Machine-learning estimates, not calculations

## Fm-3m Cu(100) on R-3 CaPtF6(12-32)
ML-r²SCAN+rVV10 results
remark: this method failed a lab check: work of separation
work of separation per unit area: 0.93 J/m2

## film of LaSb(100) [Fm-3m] on Cu15Si4(100) [I-43d]
ML-r²SCAN+rVV10 results
work of separation per unit area: 1.77 J/m2

## film of IrSi(011) [Pnma] on FePt(100) [P4/mmm]
ML-r²SCAN+rVV10 results
work of separation per unit area: 3.5 J/m2

## film of Sr4As2O(001) [I4/mmm] on SrSi6N8(100) [Imm2]
ML-r²SCAN+rVV10 results
work of separation per unit area: 2.04 J/m2

## film of LaRhO3(001) [Pnma] on Si3N4(10-10) [P31c]
ML-r²SCAN+rVV10 results
work of separation per unit area: 4.36 J/m2

## film of TlBr(110) [Pm-3m] on LaTaO4(100) [P2_1/c]
ML-r²SCAN+rVV10 results
work of separation per unit area: 0.9 J/m2

## film of TaSb2(20-1) [C2/m] on HfZrO4(001) [P-1] [baddeleyite (001)]
ML-r²SCAN+rVV10 results
remark: this method failed a lab check: work of separation
work of separation per unit area: 0.85 J/m2

## film of ZrTe(11-20) [P-6m2] on YCo5(10-10) [P6/mmm]
ML-r²SCAN+rVV10 results
work of separation per unit area: 2.98 J/m2

## film of NbGe2(0001) [P6_222] on SrTl(111) [Pm-3m]
ML-r²SCAN+rVV10 results
work of separation per unit area: 1.77 J/m2

## film of Hf3Al3C5(0001) [P6_3/mmc] on LaH2(111) [Fm-3m]
ML-r²SCAN+rVV10 results
work of separation per unit area: 1.91 J/m2

## Fd-3m LiGa(100) on Pm-3m PaIr3(110)
ML-r²SCAN+rVV10 results
work of separation per unit area: 3.75 J/m2

## film of Pt2B(0001) [P6_3/mmc] on GeTe(11-20) [R3m]
ML-r²SCAN+rVV10 results
remark: this method failed a lab check: work of separation
work of separation per unit area: 1.76 J/m2